# Predictions of a model fitted to DFT (not simulated directly)

With ML-r²SCAN, we obtain for LaNiPdAl5 in Imm2, #44 a Drude plasma frequency of 4.83 eV.
With ML-r2SCAN+rVV10, we obtain for K2Cd3SnAs4 in Cm, #8 a Drude plasma frequency of 0.27 eV.
Calculations on HfTi3Bi in P-3 with ML-r²SCAN yield a Drude plasma frequency of 1.81 eV.
Calculations on SrCa2Sn9Pt3 in I4mm with ML-r²SCAN yield a Drude plasma frequency of 3.46 eV.